{"formula": "Al2Si2O7", "sg": "Fd-3m, no. 227", "case": "(111)-oriented surface", "xc": "ML-r2SCAN", "specific surface energy [J m-2]": 1.37}
{"formula": "BaHf0.5Ti0.5O3/BiAl0.5Lu0.5O3 heterojunction, (001) orientation, at the in-plane lattice constant of BiScO3", "xc": "an ML model of a dielectric-dependent hybrid + SOC", "remark": "this method failed a lab check", "conduction band offset of BiAl0.5Lu0.5O3 with respect to BaHf0.5Ti0.5O3 [eV]": -0.16}
{"formula": "Cu2ZnSiS4", "sg": "I-42m, no. 121", "case": "N_S center", "xc": "ML-DD-RSH-CAM", "remark": "further charges may be stable", "charge-state transition level (0/−) referenced to the VBM [eV]": 1.48}
{"formula": "In3HgAlS7", "sg": "R32, no. 155", "xc": "ML-r2SCAN", "remark": "without LO-TO splitting", "ω_max(Γ) [1/cm]": 441}
{"formula": "CuBTeS", "sg": "Cc, no. 9", "case": "(010)-oriented surface, from the bulk band edges", "xc": "ML-HSE06", "ionization potential [eV]": 5.23}
{"formula": "Mg6MnNi3Mo2O15", "sg": "Cc, no. 9", "xc": "ML-r²SCAN+U", "hole mass [m0]": 9.4}
{"formula": "Sb2TeS2", "sg": "R-3m, no. 166", "case": "V_Sb^× center, Sb-rich", "xc": "ML-r2SCAN", "formation energy E_f [eV]": 1.50}
{"formula": "Zn3TeSe2", "sg": "Pnma, no. 62", "xc": "ML-PBEsol", "rigidity modulus [GPa]": 25.5}
{"formula": "Sr5Y10Fe9", "sg": "P6_3/mcm, no. 193", "case": "(0001)-oriented surface", "xc": "ML-r²SCAN+rVV10", "specific surface energy [J m-2]": 0.65}
{"formula": "Cs3KMg8Si2Sb4", "sg": "C2, no. 5", "case": "temperature: 300", "xc": "ML-r2SCAN", "isotope-pure κph at T = 300 K, averaged over directions (BTE, r2SCAN) [W/mK]": 1.11}
{"formula": "CoTeSe4 bilayer", "xc": "ML-r²SCAN+rVV10", "remark": "this method failed a lab check", "ideal work of separation [J m-2]": 0.450}
{"formula": "non-crystalline Ga33Te67 (at.%)", "xc": "ML-r²SCAN+rVV10", "remark": "a learned potential made the glass", "mass density [g/cm^3]": 5.38}